These calculated values have been blurred a little, so none is exact

quartz (silica) (space group P3₂21), V_{O}-V_{O} pair | approximate HSE (remark: at or just beyond a band edge in HSE06) | (-/2-) thermodynamic transition level above the valence band edge: 8.12 eV